1. NbCrN contact on Si(110): ML-r2SCAN with HSE06 band edges (remark: this method failed a lab check) n-type SBH 0.44 eV
2. glassy germanium-selenium-sulfur (42 at.% Ge, 43 at.% Se and 15 at.% S): ML-r2SCAN+rVV10 (remark: a learned potential made the glass) tensile modulus 24.4 GPa
3. ErGa5 [P21/m], (101) surface: ML-r²SCAN surface energy per unit area 0.81 J/m^2
4. amorphous Si14In9Te59Se18: an ML model of a learned potential specific mass 4.86 g/cc
5. glassy Ga29.9Ti8.4O61.7: ML-r2SCAN+rVV10 (remark: a learned potential made the glass) tensile modulus 112 GPa
6. Sr5Cu2 [C2/c, monoclinic]: ML-r²SCAN bulk elastic modulus 17.9 GPa
7. Zn2Ti2SnO7 [Cmcm], (021) surface: ML-r²SCAN surface energy per unit area 0.69 J/m^2
8. Zn4Ge2Ru3Rh3 [C2]: ML-r²SCAN E_form -0.33 eV per atom
9. SrSi4O9 [P321, trigonal]: ML-r²SCAN static k value 8.9
10. Ca16Ta3Ti4Nb9N32 [P2_1/c, monoclinic]: ML-r2SCAN, quasi-harmonic to first order average linear CTE at room temperature (r2SCAN) 8.9 10⁻⁶/K
11. TiTa2O7 [C2/c], interstitial H: ML-r2SCAN with HSE06 band edges (remark: further charges may be stable) (1+/0) defect level above the top of the valence band 3.81 eV
12. glassy P20.5Hf7.2Nb1.2Mg1.2O69.9: ML-r2SCAN+rVV10 (remark: a learned potential made the glass) formation energy E_f -2.74 eV per atom
13. HfNb2ZnSi2 [Cmcm, orthorhombic]: ML-r²SCAN estimated band gap 0.00 eV
14. AgCuAl2Te4 [I-4, tetragonal], substitutional N impurity at the Te site (NTe): ML-r2SCAN+rVV10 with HSE06 band edges (remark: further charges may be stable) (0/1-) defect level above the top of the valence band 0.06 eV
15. amorphous SiO2/HfO2 with an oxide layer of 50% Ac and 50% Sc, at 10.9×10¹⁴ cations/cm²: ML-r²SCAN (remark: a learned potential made the glass; this method failed a lab check; the HfO2 is largely crystalline) threshold voltage shift ΔVth -0.413 V
16. amorphous niobium-nickel-tantalum (67 at.% Nb, 26 at.% Ni and 7 at.% Ta): ML-r²SCAN (remark: a learned potential made the glass) gravimetric density 9.10 g/cc
17. K3InP2 [C2/c, monoclinic]: ML-HSE06 electronic contribution to the dielectric constant 5.61
18. BaHfTeSe2 [Pnma], (100) surface, from the bulk band edges: ML-HSE06 ionization energy 5.54 eV
19. Nb3Rh contact on In2AsP(001): ML-r2SCAN with HSE06 band edges (remark: this method failed a lab check) n-type SBH -0.02 eV
20. Zn4B2O7 [P63/mmc]: ML-r²SCAN electronic contribution to the dielectric constant 3.23
21. Ga6Fe2O9F8 [P21/m]: ML-PBEsol+U electronic contribution to the dielectric constant 4.62
22. Ti3Ge7O20 [Cmmm, orthorhombic]: ML-r²SCAN hole mass 1.64 m₀
23. Y3InSe6 [Cmc2_1, orthorhombic], (1 1 0) surface plane: ML-r2SCAN+rVV10 ionization energy 5.70 eV
24. Nd2Zr4Ga3N3 [Cmcm, orthorhombic], (3 1 0) surface plane: ML-r²SCAN surface energy per unit area 1.50 J/m^2